Properties predicted by machine learning (not simulated directly).

When SrInAlTe4 [P4/nbm, No. 125] is calculated with ML-r2SCAN+rVV10, the elastic tensor component C11 is 44 GPa.